Surrogate-model predictions

At the ML-r2SCAN+rVV10 level, Fm-3m Na2O(110) on Pnma CaZrO3(010) shows a W_sep of 1.7 J/m2. At the ML-r2SCAN+rVV10 level, trigonal Ta2C (10-10)/hexagonal Ti (10-10) shows a W_sep of 6.6 J/m2. At the ML-r2SCAN+rVV10 level, rhombohedral SrSn2As2 (0001)/trigonal CaCd2Sb2 (0001) (remark: this method failed a lab check: work of separation) shows a W_sep of 0.5 J/m2. At the ML-r2SCAN+rVV10 level, α-Ta (111)/A15 Cr3Si (111) shows a W_sep of 5.3 J/m2.